ML-DFT (r2SCAN) gives Hf2SiC (P63/mmc) a room-temperature resistivity of 19.2 μΩ-cm.

ML-DFT (r2SCAN) predicts that Ca<sub>2</sub>FeCo<sub>3</sub>H<sub>6</sub> (R-3m) has a room-temperature resistivity of 45.8 μΩ-cm.

ML-DFT (r2SCAN) predicts that Hf<sub>9</sub>Zr<sub>6</sub>Ti<sub>5</sub>Mn<sub>20</sub> (I-42m) has a room-temperature resistivity of 132 μΩ-cm.

ML-PBEsol with spin–orbit coupling gives Zn<sub>7</sub>Sn<sub>3</sub>Pd<sub>2</sub>Se<sub>14</sub> (P-3m1) a room-temperature resistivity of 97 μΩ-cm.

ML-DFT-PBEsol predicts that TaAg<sub>2</sub> (Fddd) has a room-temperature resistivity of 14.3 μΩ-cm.

ML-DFT (r2SCAN) gives Sc<sub>4</sub>Ti<sub>2</sub>Co<sub>5</sub> (C2/m) a room-temperature resistivity of 35.4 μΩ-cm.

ML-DFT (r2SCAN) predicts that BiNb4Se8 (Imm2) has a room-temperature resistivity of 230 μΩ-cm.

ML-DFT-PBEsol predicts that Hf<sub>2</sub>MgBr (P6<sub>3</sub>/mmc) has a room-temperature resistivity of 49 μΩ-cm.